# Neural-network predictions for known or invented materials (not simulated directly)

Compound & Space group & Case & Functional & Result \\
\hline
hexagonal Ga2P2Sr & #194 & 300 K & ML-r2SCAN & isotopically pure κph 10.2 W/m-K \\
PrNdTi2Se2O5 & P-1 & at 300 K & ML-r2SCAN & isotopically pure κph 3.3 W/m-K \\
tetragonal CuIn2O4 & #141 & 300 K & ML-r2SCAN & isotopically pure κph 6.1 W/m-K \\
orthorhombic AsP2SiY & #33 & temperature: 300 & ML-r2SCAN & Tr(κL)/3 of the isotopically pure material at 300 K (BTE, r2SCAN functional) 5.7 W/m-K \\
monoclinic F4NpSe8 & #15 & 300 K & ML-r2SCAN+U & isotopically pure κph 0.92 W/m-K \\
orthorhombic Ba3Sb3V & #63 & 300 K & ML-r2SCAN & isotopically pure κph 1.28 W/m-K \\
trigonal AsSbSe2W & #149 & temperature: 300 & ML-r2SCAN & Tr(κL)/3 of the isotopically pure material at 300 K (BTE, r2SCAN functional) 14.2 W/m-K \\
orthorhombic Al3HoO9Yb2 & #18 & 300 K & ML-r2SCAN & isotopically pure κph 5.6 W/m-K \\